Estimates, from a fitted model

Table. ML-estimated bulk modulus [GPa].
CuZnO2, 125
Ta5RbO13, 150
Nb2F9, 19.1
Co6SnS8, 86
Sr0.9Ba0.1CeO3, 111
Gd2Re3Ge5, 152
TlLiSe2, 31.8
AgPrGe, 82